amorphous Si0.88Al0.12O1.459N0.32 / ML-r²SCAN+rVV10 (remark: a learned potential made the glass) / ρ 2.46 g/cm3
amorphous Zn60Ge40 oxide / ML-r²SCAN+rVV10 (remark: a learned potential made the glass) / ρ 5.01 g/cm3
amorphous (PbO)0.84(SiO2)0.16 / ML-r²SCAN+rVV10 (remark: a learned potential made the glass) / ρ 7.52 g/cm3
amorphous Sn36Ge29Se35 / ML-r²SCAN+rVV10 (remark: a learned potential made the glass) / ρ 5.44 g/cm3